Learned estimates of DFT results for materials that may not exist

Q: What does ML-r2SCAN give for Al2 Cr1 In2 O12 Se1 (Cc)?
A: The ε_inf is 4.9.

Task: estimate the ML-r2SCAN result for As1 F1 O1 (Pna2_1).
Answer: electronic part of the relative permittivity at the r²SCAN level 2.8